Compound; Method; Remark; Shift in threshold voltage [V]
amorphous SiO2/HfO2 gate stack with 50% Lu–50% Ti oxide dipole layer; ML-DFT-r2SCAN; "a learned potential made the glass; this method failed a lab check; the HfO2 is largely crystalline"; -0.091